Output of a DFT surrogate for possibly hypothetical materials

## Pd4Sc2Sr in No. 136, (100) surface plane
ML-r²SCAN results
work function: 2.72 eV

## Ba3Ni in Cmcm, (011) surface
ML-r²SCAN results
work function: 2.25 eV